Output of a DFT surrogate (not calculations):

ML-r2SCAN run on Pr2Pd3As4 (P-4m2, tetragonal) finished: shear modulus = 40 GPa
ML-r2SCAN run on Ca2CuHg14Pd5Pb5 (P1) finished: shear modulus = 11 GPa
ML-r2SCAN run on amorphous La56Zr44 oxide (remark: a learned potential made the glass) finished: zero-frequency dielectric constant = 25
ML-r2SCAN run on Hf2AlC(21-30) (P63/mmc, hexagonal) finished: WF = 3.5 eV